Provenance: each value below was estimated by a machine-learned model emulating the named method, and none was calculated or measured. Some random noise has been added.

Entry for the Si monovacancy paired with one Sn atom in place of a host Si atom at nearest-neighbour distance in SiGe (F-43m): ML-estimated HSE06 pair dissociation energy (energy needed to split the neutral pair into isolated neutral defects) = about 0.51 eV.
For the pair binding energy (neutral charge states, negative if unbound) of Y substituting for Si adjacent to the N_Si substitutional defect in silicon, ML-estimated HSE06 yields 3.23 eV.
When the nearest-neighbour pair of substitutional vanadium on the Ge site and an interstitial Cu atom in SiGe, ordered as zinc blende (the real alloy is random) is treated with ML-estimated HSE06, the binding energy (drop in energy from two distant neutral defects to one neutral pair) is 1.9 eV.
Our ML-estimated HSE06 estimate of the neutral binding energy (referenced to the two isolated neutral defects, positive if pairing is favoured) for Si with a substitutional Co atom sitting right next to Ag on the Si sublattice is 0.3 eV.
In ML-estimated HSE06, the trap binding energy (last interstitial only, all species neutral, positive if trapped) associated with an extra Cu atom between lattice sites added to the S2V cluster in Si is 2.5 eV.
Next is Zn at an interstitial site added to the vacancy-dopant cluster As4V in Ge (Fd-3m), where ML-estimated HSE06 puts the incremental binding energy (separate cluster and interstitial minus the combined complex, all neutral) at 3.6 eV.
The binding energy (energy released when two neutral defects form a neutral pair) obtained with ML-estimated HSE06 for one Ba atom in place of a host Ge atom and C on a host lattice site in adjacent positions in the Ge (Fd-3m) lattice is 0.9 eV.
With exchange and correlation described by ML-estimated HSE06, the defect binding energy (pair and separate parts all uncharged, positive means bound) for Li at a site normally held by Si with an interstitial Ti atom as its nearest neighbour in Si is 2.8 eV.
The binding energy of the added interstitial that ML-estimated HSE06 assigns to one O atom in an interstitial position added to a monovacancy with two Zn substituted in its first shell in silicon (remark: all defects neutral) is about 2.4 eV.
